## Ca2Zn2Sr2NiO7 (C2/m)
ML-r²SCAN results
formation energy from the elements: -2.4 eV atom⁻¹